Estimated by a model fitted to DFT

1. Cmc21 Bi2GeO5(100) on Cmc21 K2Se3(010): estimated r2SCAN+rVV10 interface separation energy 0.77 J/m^2
2. Ag (100) (Fm3̄m)/HfO₂ (100) (P4₂/nmc) stack: estimated r2SCAN+rVV10 (remark: this method failed a lab check: work of separation) interface separation energy 0.88 J/m^2
3. Rb₂PtCl₆ (111) (Fm3̄m)/Si (111) (Fd3̄m) stack: estimated r2SCAN+rVV10 interface separation energy 1.4 J/m^2
4. Nb₃Au (111) (Pm3̄n)/LiPd (0001) (P6̄m2) stack: estimated r2SCAN+rVV10 interface separation energy 3.74 J/m^2
5. Fddd RuAl2(001) on P-3m1 Mg3Sb2(0001): estimated r2SCAN+rVV10 interface separation energy 1.51 J/m^2
6. NiAl (110) (Pm3̄m)/Li₂S (110) (Fm3̄m) stack: estimated r2SCAN+rVV10 (remark: this method failed a lab check: work of separation) interface separation energy 0.88 J/m^2
7. Fd-3m ZrW2(100) on P4/mmm FePt(100): estimated r2SCAN+rVV10 interface separation energy 5.1 J/m^2
8. LaCuO₃ (112̄0) (R3̄c)/MoO₃ (100) (Pnma) stack: estimated r2SCAN+rVV10 (remark: this method failed a lab check: work of separation) interface separation energy 0.34 J/m^2
9. VN (100) (Fm3̄m)/In (001) (I4/mmm) stack: estimated r2SCAN+rVV10 interface separation energy 0.86 J/m^2
10. La (111) coating on Nb₂O₅ (111) (B-type pentoxide structure): estimated r2SCAN+rVV10 (remark: this method failed a lab check: a work of adhesion's change between two substrates) work of interfacial separation per unit area 2.57 J/m^2
11. Au(111) on LiYF4(112) (scheelite structure): estimated r2SCAN+rVV10 (remark: this method failed a lab check: a work of adhesion's change between two substrates) work of interfacial separation per unit area 0.38 J/m^2
12. P-3m1 Ni2In3(10-10) on Im-3m K(100): estimated r2SCAN+rVV10 interface separation energy 1.15 J/m^2